Ir₂Te₃Se₃ (Fdd2) by ML-r2SCAN shifted to the HSE06 gap + spin-orbit coupling => refractive index at 589 nm 4.63
Bi3InTa4O16 (P2) by ML-r2SCAN shifted to the HSE06 gap => refractive index at 589 nm 2.29
Rb3NpSe4 (P2/c) by ML-r2SCAN+rVV10 shifted to the HSE06 gap => refractive index at 589 nm 2.12
Ba₂TiCdAs₄O₁₅ (Amm2) by ML-r2SCAN shifted to the HSE06 gap => refractive index at 589 nm 1.85
nickel chromium fluoride NiCrF₅ (C2/c) by ML-r2SCAN+U shifted to the HSE06 gap => refractive index at 589 nm 1.57
NiTa2O6 (Imm2) by ML-r2SCAN shifted to the HSE06 gap => refractive index at 589 nm 2.25
barium neodymium iridium oxide Ba₄NdIr₂O₁₀ (Cmc2₁) by ML-r2SCAN shifted to the HSE06 gap => refractive index at 589 nm 2.05
HgIF₅ (C2/c) by ML-r2SCAN+rVV10 shifted to the HSE06 gap => refractive index at 589 nm 1.80